Machine-learning estimates, not calculations

LaAlO3 in R-3c, interstitial Co atom [+3], rhombohedral by estimated r2SCAN => long-range migration barrier 2.96 eV
In0.5Ga0.5As, with In and Ga in alternate (001) planes (the real alloy is mostly random), Na interstitial as a nearest neighbour of substitutional Al on the In site by surrogate HSE06 => pair binding energy (Al_In(0) + Na_i(+1) → Al_In–Na_i(+1)) -0.09 eV
β-Ga2O3, single Ca atom replacing Ga next to the Na_i defect by surrogate HSE06 => equilibrium binding energy at mid-gap 0.58 eV
4H-SiC, single C vacancy directly beside a single P atom replacing Si by surrogate HSE06 (remark: shallow levels aren't counted) => position of the +1/0 level above the VBM 1.88 eV
monoclinic HfO2, C_O-Li_Hf pair by ML-predicted HSE06 => binding energy (positive if they attract) (C_O(+1) + Li_Hf(-3) → C_O–Li_Hf(-2)) 1.74 eV
zinc-blende AlAs, Al-site Ca with an adjacent Al vacancy, q = -4 by ML-predicted r2SCAN => migration barrier 2.12 eV
diamond-cubic Ge in Fd-3m, Si_Ge substitution next to a Mn_i interstitial by estimated HSE06 => binding energy (attraction positive) for Si_Ge(0) + Mn_i(+2) → Si_Ge–Mn_i(+2) 0.04 eV
zinc-blende ZnTe, La on Zn's site next to Si on Zn's site by ML-predicted HSE06 (remark: shallow levels aren't counted) => +3/+1 transition level relative to the CBM (downward) 1.34 eV